A machine-learned model estimated all of the following values to approximate the stated functional; they are not calculations or measurements. Some random noise has been added.

The entry for the Na interstitial and one Cl atom in an interstitial position side by side in bixbyite Sc2O3 records the ML-predicted HSE06 pair stabilization energy (energy saved by combining two neutral defects into a neutral complex) as about 4.1 eV.
The ML-predicted r2SCAN prediction for the relaxed separation work (lower of the values for leaving the impurity on the film or on the substrate) of Ta(110) on Pd2Si(10-11) (Fe2P structure) with H impurities at 1.1e15 cm⁻² between them (remark: not checked against measurements) is 2.0 J/m2.
System: Na at an interstitial site paired with Sb substituting for O at nearest-neighbour distance in HfZrO4; functional: ML-predicted HSE06; pair binding energy (neutral charge states, negative if unbound): 2.93 eV.
Note on the 1NN complex of Ag at a site normally held by Hf with a single Ru atom replacing Hf in monoclinic HfO2 (remark: all defects neutral): defect-pair binding energy with ML-predicted HSE06 is 0.7 eV.
